Properties predicted by machine learning for real and hypothetical materials

Q: What does ML-r2SCAN with hybrid band edges give for the amorphous Nd0.7Al0.3O1.09N0.27/4H-SiC interface (remark: a learned potential made the glass; this method failed a lab check; 4f levels left out)?
A: The conduction band offset (Nd0.7Al0.3O1.09N0.27 relative to 4H-SiC) is 0.16 eV.

Q: What does ML-r2SCAN with hybrid band edges give for the amorphous Ti0.7Hf0.3O2/InAlAs2 interface (remark: a learned potential made the glass; this method failed a lab check)?
A: The conduction band offset (Ti0.7Hf0.3O2 relative to InAlAs2) is 0.62 eV.

Task: estimate the ML-r2SCAN with hybrid band edges result for amorphous Tm2Ti2O7 on 4H-SiC (remark: a learned potential made the glass; this method failed a lab check; 4f levels left out).
Answer: conduction band offset (Tm2Ti2O7 relative to 4H-SiC) -0.19 eV

Task: estimate the ML-r2SCAN with hybrid band edges result for the amorphous SmO0.91N0.39/gallium nitride interface (remark: a learned potential made the glass; this method failed a lab check; 4f levels left out).
Answer: conduction band offset (Sm1O0.91N0.39 relative to GaN) 0.57 eV